# Neural-network predictions

Mg<sub>2</sub>Mn<sub>2</sub>NiAu<sub>9</sub> (space group P4/mmm, no. 123), (103)-oriented surface
functional: ML-r2SCAN
workfunction: 4.57 eV

In<sub>0.375</sub>Al<sub>0.4375</sub>Ga<sub>0.1875</sub>P/AlP interface (substrate: GaP(001))
functional: ML-HSE06+SOC
remark: this method failed a lab check
VBM of In<sub>0.375</sub>Al<sub>0.4375</sub>Ga<sub>0.1875</sub>P relative to AlP: 0.49 eV

Y4GeBi2 (space group I-42d)
functional: ML-r2SCAN+rVV10
estimated energy band gap: 0.00 eV

CAsOF7 (space group P-1), (10-1) surface
functional: ML-r2SCAN
ionization potential (IP): 10.02 eV

TaNi<sub>2</sub>Ge<sub>4</sub>W (space group P-6m2, no. 187)
functional: ML-r2SCAN
shear modulus G: 90 GPa

CaScCF (space group Pmmn, no. 59)
functional: ML-r2SCAN
effective hole mass: 0.65 m₀

amorphous B<sub>0.8</sub>Ge<sub>0.2</sub>O<sub>1.16</sub>N<sub>0.29</sub>/GaN
functional: ML-r2SCAN with hybrid band edges
remark: a learned potential made the glass; this method failed a lab check
ΔE<sub>c</sub> (B<sub>0.8</sub>Ge<sub>0.2</sub>O<sub>1.16</sub>N<sub>0.29</sub> relative to GaN): 3.43 eV

LiBiS<sub>2</sub> (space group P312, no. 149)
functional: ML-r2SCAN
estimated energy band gap: 1.52 eV

Ca<sub>2</sub>RhSi<sub>3</sub> (space group Cm, no. 8), (001)-oriented surface
functional: ML-r2SCAN
surface energy: 0.91 J/m2

RhPoO<sub>3</sub> (space group R-3, no. 148)
functional: ML-r2SCAN+rVV10
remark: without LO-TO splitting
highest phonon wavenumber at q = 0 (without LO–TO splitting): 592 cm⁻¹

Ba<sub>2</sub>TaO<sub>3</sub> (space group Pm, no. 6)
functional: ML-r2SCAN+U+rVV10
enthalpy of formation: -2.71 eV per atom

amorphous Te<sub>0.76</sub>Br<sub>0.21</sub>Ga<sub>0.03</sub>
functional: ML-r2SCAN+rVV10
remark: a learned potential made the glass
energy of formation: -0.01 eV per atom

Y<sub>3</sub>Ru (space group Pnma, no. 62), pair of Ru_Y and Y_Ru antisite defects, charge: 0
functional: ML-r2SCAN
site-exchange energy for two neighboring atoms: 4.52 eV

La<sub>2</sub>HfO<sub>5</sub> (space group Cmc2<sub>1</sub>, no. 36), Cl<sub>O</sub> defect
functional: an ML model of the study of a defect (r2SCAN+rVV10, against HSE06's band edges, with one trapped carrier's self-interaction removed)
remark: further charges may be stable
E<sub>f</sub>(defect) at E<sub>F</sub> = (E<sub>V</sub> + E<sub>C</sub>)/2 for the most favorable chemical potentials: -0.20 eV

Se11S (space group P2), temperature: 300
functional: ML-r2SCAN+rVV10
average lattice thermal conductivity κ<sub>L</sub> at 300 K without isotope scattering (Boltzmann transport equation, r2SCAN): 1.31 W/(m·K)

InN(10-10) [P6<sub>3</sub>mc]/Ge(100) [Fd-3m] heterojunction, coincidence cell 2
functional: ML-r2SCAN+rVV10 with HSE06 band edges
VBM of InN relative to Ge: -1.41 eV

Cs<sub>2</sub>Te<sub>3</sub> (space group Cmc2<sub>1</sub>, no. 36), N<sub>Te</sub> defect
functional: ML-HSE06
remark: further charges may be stable
(0/−1) charge transition level above the VBM: 1.15 eV

WSe<sub>2</sub>(0001) [P6<sub>3</sub>/mmc]/KNbO<sub>3</sub>(010) [Amm2] heterojunction
functional: ML-r2SCAN+rVV10 with HSE06 band edges
VBM of WSe<sub>2</sub> relative to KNbO<sub>3</sub>: 2.48 eV

SbAsSeS2 (space group P21/c)
functional: ML-r2SCAN+D4
bulk modulus K: 17.0 GPa

K(110)/AlF<sub>3</sub>(01−12) (rhombohedral trifluoride type)
functional: ML-r2SCAN+rVV10
remark: this method failed a lab check
reversible work per unit area to separate the interface into two free surfaces: 0.70 J/m2

amorphous Si<sub>0.67</sub>Mg<sub>0.33</sub>O<sub>1.67</sub>
functional: ML-HSE06
remark: a learned potential made the glass
estimated E<sub>g</sub> (with band tails): 5.51 eV

Pd<sub>2</sub>Se<sub>5</sub> (space group Cmcm, no. 63)
functional: ML-HSEsol
estimated energy band gap: 0.00 eV

amorphous Te<sub>0.57</sub>Ge<sub>0.29</sub>As<sub>0.14</sub>
functional: ML-r2SCAN+D3
remark: a learned potential made the glass
ΔE<sub>f</sub>: 0.08 eV per atom

ZnS(110)–YIr<sub>2</sub> interface
functional: ML-r2SCAN
interfacial energy: 0.02 J/m2